Neural-network predictions for real and hypothetical materials (not first-principles results):

amorphous Co70Zr30 oxide was studied in ML-r²SCAN+rVV10 (remark: a learned potential made the glass), where its density equals 5.60 g/cm³.